According to ML-HSE06 hybrid DFT, the (001) surface of Lu2O2(PoO3) [P21/c, #14] (from the bulk band edges) has an E_vac − E_VBM of 6.01 eV.
At the ML-r2SCAN meta-GGA level, LiCd2GaO4 [Pc, #7] shows a hole effective mass of 2.61 m0.
According to ML-r2SCAN meta-GGA, Y3AsO7 [Fm-3m, #225] has an electron effective mass m* of 0.52 m0.
According to ML-r²SCAN+rVV10, AgMg (110) on top of WSi2 (001) (remark: this method failed a lab check) has a W_sep of 2.27 J m-2.